U2Sr3N6 (space group #12), N self-interstitial by ML-r²SCAN with HSE06 band edges (remark: further charges may be stable) => acceptor ionization energy (-/0) 1.44 eV
Li3BiS3 (space group R-3), S on Bi's site by ML-DD-RSH-CAM (remark: further charges may be stable) => acceptor ionization energy (-/0) 1.34 eV
AgAl2LiO4 (space group #150), Al self-interstitial by ML-HSE06 (remark: further charges may be stable) => acceptor ionization energy (-/0) 3.42 eV
CdCu2SiS4 (space group #31), Li-on-Cd substitution by ML-HSE06 (remark: further charges may be stable) => acceptor ionization energy (-/0) 0.09 eV
HfS2 (space group P63/mmc), Al on Hf's site by ML-r²SCAN+rVV10 with HSE06 band edges (remark: further charges may be stable) => acceptor ionization energy (-/0) 0.33 eV
Ag2CdGeSeS3 (space group Cm), Ag vacancy by ML-r²SCAN+rVV10 with HSE06 band edges (remark: further charges may be stable) => acceptor ionization energy (-/0) 0.07 eV
In3Ga3Si3AgF21 (space group #2), In monovacancy by ML-DD-RSH-CAM (remark: further charges may be stable) => acceptor ionization energy (-/0) 1.92 eV
MnGaF5 (space group C2/c), V on Mn's site by ML-r²SCAN with HSE06 band edges (remark: further charges may be stable) => acceptor ionization energy (-/0) 5.16 eV
ordered Ga0.75Al0.25N (space group #8), C-on-N substitution by ML-r²SCAN with HSE06 band edges (remark: further charges may be stable) => acceptor ionization energy (-/0) 1.10 eV
ScZnCuTl2Se4 (space group #160), Se monovacancy by ML-r²SCAN+rVV10 with HSE06 band edges (remark: further charges may be stable) => acceptor ionization energy (-/0) 0.88 eV
zinc silicon arsenide (ZnSiAs2) (space group #122), Mo-on-As substitution by ML-HSE06 (remark: further charges may be stable) => acceptor ionization energy (-/0) 0.91 eV
Mg2SbN3 (space group #36), O-on-Sb substitution by ML-r²SCAN with HSE06 band edges (remark: further charges may be stable) => acceptor ionization energy (-/0) 2.13 eV
Ti2Ni2AlBi (space group I-42d), Ra on Bi's site by ML-HSE06 (remark: further charges may be stable) => acceptor ionization energy (-/0) 0.09 eV
Ba2SrO3 (space group #164), Rb-on-Ba substitution by ML-HSE06 (remark: further charges may be stable) => acceptor ionization energy (-/0) 0.31 eV
MnBiSbSeS3 (space group #36), Mn monovacancy by ML-r²SCAN with HSE06 band edges (remark: further charges may be stable) => acceptor ionization energy (-/0) 0.27 eV
ScMg3N3 (space group #214), Mg-on-Sc antisite by ML-r²SCAN with HSE06 band edges (remark: further charges may be stable) => acceptor ionization energy (-/0) 0.37 eV